Machine-learning estimates, not calculations

Compound & Theory & Remark & W_sep [J m⁻²] \\
\hline
monoclinic Al2O3 (100)/orthorhombic Li2PdO2 (001) junction & estimated r2SCAN+rVV10 & - & 1.11 \\
cubic Ta (110)/monoclinic CaGa4O7 (110) junction & estimated r2SCAN+rVV10 & this method failed a lab check: work of separation & 2.57 \\
tetragonal CoPt (001)/tetragonal Nb21S8 (110) junction & estimated r2SCAN+rVV10 & - & 4.46 \\
tetragonal TaO2 (101)/rhombohedral HgIn (01-12) junction & estimated r2SCAN+rVV10 & - & 1.36 \\
P63/mmc MoS2(0001) on R-3 ScCl3(0001) & estimated r2SCAN+rVV10 & - & 0.22 \\
trigonal Ba5Nb4O15 (0001)/hexagonal ScAl3C3 (0001) junction & estimated r2SCAN+rVV10 & - & 1.82 \\
trigonal ZrTe2 (0001)/monoclinic TaAs2 (20-1) junction & estimated r2SCAN+rVV10 & - & 0.44 \\
tetragonal Hf2Si (101)/cubic YbPd (110) junction & estimated r2SCAN+rVV10 & - & 2.63 \\
cubic Nb (110)/cubic SrPd2 (110) junction & estimated r2SCAN+rVV10 & - & 3.24 \\
cubic MgAu (111)/cubic Pd (100) junction & estimated r2SCAN+rVV10 & - & 3.14 \\
film of Cr (110) on Sn-terminated CaSnO3 (010) (orthorhombic perovskite type) & estimated r2SCAN+rVV10 & this method failed a lab check: a work of adhesion's change between two substrates & 3.35 \\
hexagonal YB2 (11-20)/cubic SrCl2 (110) junction & estimated r2SCAN+rVV10 & this method failed a lab check: work of separation & 0.8 \\
cubic Fe3Al (110)/cubic Au (100) junction & estimated r2SCAN+rVV10 & - & 3.57 \\
cubic AuZn (110)/monoclinic Ta2Te3 (20-1) junction & estimated r2SCAN+rVV10 & - & 0.69 \\
film of Tl (0001) on YB2 (10−11) (aluminium diboride type) & estimated r2SCAN+rVV10 & this method has passed no lab check, and failed one on pairs that react & 1.47 \\
hexagonal ZrB2 (10-11)/cubic Li2O (111) junction & estimated r2SCAN+rVV10 & this method failed a lab check: work of separation & 0.98 \\
tetragonal FePd (101)/cubic CaO (100) junction & estimated r2SCAN+rVV10 & this method failed a lab check: work of separation & 0.91 \\
film of Tl (0001) on TiSi-terminated Ti5Si3 (0001) (Mn5Si3 type) & estimated r2SCAN+rVV10 & this method has passed no lab check, and failed one on pairs that react & 1.42 \\
Fd-3m LiGa(110) on I41/amd LuPO4(100) & estimated r2SCAN+rVV10 & this method failed a lab check: work of separation & 1.04 \\
tetragonal FeNi (001)/rhombohedral MoB2 (10-11) junction & estimated r2SCAN+rVV10 & - & 5.3 \\
cubic Nb (111)/rhombohedral MnTiO3 (0001) junction & estimated r2SCAN+rVV10 & this method failed a lab check: work of separation & 2.49 \\
cubic Pd (110)/cubic ThO2 (110) junction & estimated r2SCAN+rVV10 & this method failed a lab check: work of separation & 1.94 \\
cubic YH2 (111)/cubic Cr3Si (111) junction & estimated r2SCAN+rVV10 & - & 3.18 \\
Cmcm ScGe(010) on Fm-3m Ag(110) & estimated r2SCAN+rVV10 & - & 2.08 \\
cubic TiRe (110)/tetragonal RuO2 (110) junction & estimated r2SCAN+rVV10 & - & 4.61 \\
monoclinic BiVO4 (010)/orthorhombic Sr3As4 (110) junction & estimated r2SCAN+rVV10 & - & 0.91 \\
cubic Pd (110)/rhombohedral Sb (01-15) junction & estimated r2SCAN+rVV10 & - & 3.19 \\
orthorhombic CaAg (001)/hexagonal TaSi2 (10-10) junction & estimated r2SCAN+rVV10 & - & 2.12 \\
hexagonal MgB2 (10-11)/cubic TiRu (100) junction & estimated r2SCAN+rVV10 & - & 4.11 \\
P63/mmc CuS(0001) on P63mc ZnO(0001)B & estimated r2SCAN+rVV10 & this method failed a lab check: work of separation & 1.44 \\
rhombohedral InSe (0001)/orthorhombic K2PtS2 (001) junction & estimated r2SCAN+rVV10 & - & 0.27 \\
orthorhombic CoB (001)/tetragonal Zr5Te4 (100) junction & estimated r2SCAN+rVV10 & - & 1.93 \\